Estimated by a model fitted to DFT

[surrogate r²SCAN+rVV10] Ag(001) on KCl(110) (rock salt structure) (remark: this method failed a lab check: a work of adhesion's change between two substrates): work of separation = 0.44 J/m²
[surrogate r²SCAN+rVV10] P-3m1 PtSe2(0001) on P-1 Fe3Al2Si3(001) (remark: this method failed a lab check: work of separation): work of separation = 1.4 J/m²
[surrogate r²SCAN+rVV10] Cu3Au-type HfIr3(100)/tetragonal AlInP2(112) [zincblende (110)] stack (remark: this method failed a lab check: work of separation): work of separation = 4 J/m²
[surrogate r²SCAN+rVV10] cubic Ge(111)/trigonal BaMg2Sb2(0001) stack: work of separation = 1.06 J/m²
[surrogate r²SCAN+rVV10] face-centered cubic Pd(100)/orthorhombic CaSnO3(010) stack (remark: this method failed a lab check: work of separation): work of separation = 1.89 J/m²
[surrogate r²SCAN+rVV10] hexagonal ZnO(11-20)/orthorhombic perovskite NdScO3(100) stack: work of separation = 1.6 J/m²
[surrogate r²SCAN+rVV10] Fm-3m LaBi(100) on P4/nmm LaSF(001) (remark: this method failed a lab check: work of separation): work of separation = 0.55 J/m²
[surrogate r²SCAN+rVV10] Fddd TiSi2(001) on Fddd RuAl2(101) (remark: this method failed a lab check: work of separation): work of separation = 3.6 J/m²
[surrogate r²SCAN+rVV10] cubic LaPt2(110)/orthorhombic LaGaO3(100) stack (remark: this method failed a lab check: work of separation): work of separation = 2.15 J/m²
[surrogate r²SCAN+rVV10] Cr(110) on MoSi-ended Mo3Si(001) (A15 structure) (remark: this method has passed no lab check, and failed one on pairs that react): work of separation = 4.57 J/m²
[surrogate r²SCAN+rVV10] body-centered cubic Na(100)/cubic GaSb(100) stack (remark: this method failed a lab check: work of separation): work of separation = 1.16 J/m²
[surrogate r²SCAN+rVV10] orthorhombic ZrSi(111)/SiC(110) (F-43m) stack (remark: this method failed a lab check: work of separation): work of separation = 2.61 J/m²